Tl(0001) on NaCl(110) (rock salt structure) / ML-r2SCAN+rVV10 (remark: this method failed a lab check) / work of separation: 0.30 J/m^2
Pb(001) in contact with C-terminated Ti<sub>3</sub>AlC(001) / ML-r2SCAN+rVV10 (remark: this method failed a lab check) / work of separation: 1.43 J/m^2